formula  space group  method  formation energy per atom [eV/atom]
Cd3 Ce6 Pd2 Pt7  C2/m  ML-r2SCAN  -1.0